Ta4VGe3 (space group I4/mcm); ML-r²SCAN; ΔH_f -0.43 eV per atom
LaCa4Zn (space group P4/mmm); ML-r²SCAN; ΔH_f -0.06 eV per atom
CaLaSiGe (space group F-43m); ML-r²SCAN; ΔH_f -0.58 eV per atom
Sr2PtInO6 (space group P21/c); ML-r2SCANh; ΔH_f -1.95 eV per atom
Y2BeV8NiRu15 (space group P-1); ML-r²SCAN; ΔH_f -0.29 eV per atom
Sc24Cr7O25(TeO3) (space group P1); ML-HSE; ΔH_f -2.94 eV per atom
CdAl3Sb3Te (space group Pmm2); ML-r²SCAN; ΔH_f -0.31 eV per atom
Rb2Li2PaS4 (space group C2/m); ML-r2SCAN+rVV10; ΔH_f -1.70 eV per atom